Every entry in this file is a machine-learned estimate of what the listed functional would return, not a calculated or measured result. Some random noise has been added.

The ML-estimated r²SCAN data give the relaxed adhesion energy (work per area to split the interface, minimized over which surface keeps the impurity) for Pd (001)/MoO₂ (100) with aluminum at 2/3 monolayer coverage between film and substrate (remark: not checked against measurements) as 1.8 J m⁻².
For the TiN (001)/Ta₂C (011̄2) boundary decorated with 10.3 oxygen atoms per square nanometre (remark: not checked against measurements), we find the ML-estimated r²SCAN work of separation after relaxation to be about 0.7 J m⁻².
ML-estimated r²SCAN relaxed separation work for the TiN (001)-on-rock salt-type TaN (110) interface carrying oxygen at 1.8 atoms per nm² (remark: not checked against measurements): 1.3 J m⁻².
The relaxed work of separation that ML-estimated r²SCAN+rVV10 assigns to a layer of Na (110) on a substrate of Si-terminated CoSi (111) with fluorine at 1.20 monolayer coverage sandwiched between them (remark: this method has passed no lab check, and failed one on pairs that react) is 1.8 J m⁻².
For Sb (0001) on AlN (112̄0) with hydrogen at 3.7 atoms per nm² between them (remark: not checked against measurements), the ML-estimated r²SCAN work of separation (relaxed separated slabs minus the joined interface, per unit area, with the impurity on its preferred side) is 0.3 J m⁻².
Our ML-estimated r²SCAN+rVV10 estimate of the work of separation for Ti-terminated TiB₂ (0001) covered first with 9.8 boron atoms per square nanometre and then with Cu (111) (remark: this method has passed no lab check, and failed one on pairs that react) is about 3.9 J m⁻².
Note that the ML-estimated r²SCAN work of separation (relaxed, with the impurity staying on whichever surface gives the lower energy) for Al-terminated V₂AlC (0001) coated with TiN (001), with 12.8 nitrogen atoms per square nanometre at the boundary (remark: not checked against measurements) is 1.4 J m⁻².
System: a layer of Au (001) on a substrate of VC (001) with chlorine at 2/3 monolayer coverage sandwiched between them (remark: not checked against measurements); functional: ML-estimated r²SCAN; work of separation (relaxed separated slabs minus the joined interface, per unit area, with the impurity on its preferred side): about 0.3 J m⁻².
